At the ML-r2SCAN+rVV10 level, S15H13Cl (P63mc) shows a formation energy of -0.2 eV/atom.

According to ML-r2SCAN, TiIr4Si (P6/mmm) has a formation energy of -0.6 eV/atom.

At the ML-r2SCAN level, Sr2N2I (C2/c) shows a formation energy of -1.1 eV/atom.

According to ML-r2SCAN+rVV10, C30H24AlN4O8 (P-1) has a formation energy of -0.3 eV/atom.

According to ML-r2SCAN+U+rVV10, Mg3CuNi2PdO8 (R-3m) has a formation energy of -1.8 eV/atom.

At the ML-r2SCAN+rVV10 level, Sr3US6 (R-3c) shows a formation energy of -2.0 eV/atom.

At the ML-r2SCAN level, Al4Si2NiSn2C3 (Cmcm) shows a formation energy of -0.1 eV/atom.

According to ML-r2SCAN+U, DyMoPdO4 (P4/mmm) has a formation energy of -2.3 eV/atom.